Values estimated by a neural network for materials that may not exist (not simulated directly)

formula	space group	functional	resistivity scaling figure of merit ρλ for the best axis [×10⁻¹⁶ Ω m²]
Sr$_{3}$Zn$_{3}$Ga$_{8}$	C2/m, monoclinic	ML-DFT-r2SCAN	16.6
TiIrV$_{2}$Ni$_{2}$	P4/mbm, tetragonal	ML-DFT-r2SCAN	12.2
ScNi$_{2}$Pd$_{6}$	C2/m, monoclinic	ML-DFT-r2SCAN	12.2
SrNi$_{2}$SnTe$_{9}$Pd$_{21}$	R$\bar{3}$m, rhombohedral	ML-DFT-r2SCAN	22.1
YCd$_{2}$Sn	P4/mmm, tetragonal	ML-DFT-r2SCAN	15.3
Ti4AlVRu3Au3	Fdd2	ML-DFT-r2SCAN	24.0
La$_{4}$Ru$_{2}$Y	R$\bar{3}$m, rhombohedral	ML-DFT-r2SCAN	17.7
Sc$_{2}$Nb$_{4}$Si$_{3}$C$_{3}$	C2/c, monoclinic	ML-DFT-r2SCAN	16.9
CeScS$_{2}$	R$\bar{3}$m, rhombohedral	ML-DFT-r2SCAN	13.0
La$_{2}$Cu$_{5}$Ga	Cmcm, orthorhombic	ML-DFT-r2SCAN	15.2
SrAgAu$_{2}$	P4/mmm, tetragonal	ML-DFT-r2SCAN	13.2
PtAu$_{4}$	I4/m, tetragonal	ML-DFT-r2SCAN	10.0